Output of a DFT surrogate (not first-principles results):

W(110)/Sr2TiO4(001) (K2NiF4 structure) by ML-r²SCAN+rVV10 with HSE06 band edges → Schottky barrier to the conduction band -0.2 eV
Pd(111)/Si3N4(0001) (α-silicon nitride structure) by ML-r²SCAN+rVV10 with HSE06 band edges → Schottky barrier to the conduction band 4.4 eV